Formula, Symmetry, System, Functional, Remark, Result
cubic aluminium nitride, "F-43m, No. 216", "Si-for-Al substitution, in the growth that favours it most", ML-r²SCAN with HSE06 band edges, further charges may be stable, formation energy with Fermi level in mid gap -0.98 eV
melt-quenched amorphous GaGeSe (atomic ratio Ga:Ge:Se = 39:20:41), -, -, ML-r²SCAN, a learned potential made the glass, static dielectric constant 15.4
RaSrSb4, "Pnma, No. 62", -, ML-r²SCAN+rVV10, without LO-TO splitting, highest zone-center phonon frequency 167 cm-1
"melt-quenched amorphous Si–Al–Ta–O–N (18.8 at.% Si, 15.1 at.% Al, 2.9 at.% Ta, 54.3 at.% O and 8.8 at.% N)", -, -, ML-r²SCAN, a learned potential made the glass, formation energy -2.68 eV/atom
Mo with Zn in solid solution (450 K), -, -, ML-r²SCAN, -, free energy of segregation to grain boundaries -0.56 eV
Be2HgSiSe2S2, C2/m, -, ML-r²SCAN, without LO-TO splitting, highest zone-center phonon frequency 656 cm-1
MgGeSb2, "I-42d, No. 122", Bi-for-Mg substitution, ML-DD-RSH-CAM, further charges may be stable, transition level above valence band (0/-1) 1.02 eV
NaAcBr4, "I-4, No. 82", -, ML-r²SCAN+rVV10, -, bulk modulus 23.4 GPa
(110)-oriented ordered CsI0.25Br0.75 surface, "Cmmm, No. 65", -, ML-r²SCAN+rVV10, -, surface energy 0.20 J/m2
Ca3SbCl3, "Pm-3m, No. 221", Cl-site vacancy, ML-r²SCAN+rVV10 with HSE06 band edges, further charges may be stable, transition level above valence band (+1/0) 1.45 eV
CuCr4VS8, "P3m1, No. 156", -, ML-r²SCAN, -, hole mass 2.54 m_e
a-HfGeSiAs (atomic ratio Hf:Ge:Si:As = 62:11:15:12), -, -, ML-r²SCAN with HSE06's shift, a learned potential made the glass; this method failed a lab check, estimated Tauc gap 2.82 eV